ML-r2SCAN predicts that Al15YEr4(0001) (R-3m, #166) has a surface energy σ of 1.32 J m⁻².
ML-r2SCAN gives the (015) surface of NbFe2Ag2Pt5 (Imm2) a surface energy σ of 1.74 J m⁻².